Properties predicted by machine learning for possibly hypothetical materials (not first-principles results):

ML-r²SCAN run on BaAg4As3 (barium silver arsenide) (P-3) finished: cohesive energy with SOC = 3.10 eV per atom
ML-r²SCAN run on intermetallic Sr7AuRh4 (Cm) finished: ωp,max = 2.27 eV